Estimates, from a fitted model

# ML-estimated bandgap [electron volts]; ML-estimated volume per atom [Å^3]; ML-estimated fusion temperature [K]
PbAgPS$_3$ 2.2 22.5 972
K$_2$PdBr$_{1.61}$I$_{2.39}$ 1.4 38.1 717
SrBiSe$_2$Br (Cmcm, #63) 1.0 29.8 1084
Rb9Bi12.61Sb0.39Te24 0.48 37.8 949
Ca$_3$Si$_{0.2}$Ge$_{0.8}$O 0.8 21.3 1835
RbTa$_3$Se$_2$O$_{12}$ 3.9 15.17 1368
SrSe$_3$ 1.6 26.2 1073
Mn0.58Zn0.42SiN2 3.7 10.74 1854